Machine-learning estimates, not calculations

α-quartz SiO$_{2}$, pair made of a Re atom occupying a Si lattice site and a K interstitial defect (Re$_{Si}$–K$_{i}$) by ML-predicted HSE => pair binding energy (isolated defects minus complex) for (Re$_{Si}$-K$_{i}$)′ from Re$_{Si}^{×}$ + K$_{i}$′ 1.68 eV